Compound & Symmetry & System & Theory & Remark & (−1/0) level relative to the valence band maximum [eV] \\
\hline
monoclinic SiO$_2$ & C2/c & Al atom occupying a Si lattice site & ML-DD-RSH-CAM & further charges may be stable & 3.53 \\
monoclinic Gd$_2$Ag$_2$SeS$_3$ & Cm & Li atom occupying a Gd lattice site & ML-HSE & further charges may be stable & 0.02 \\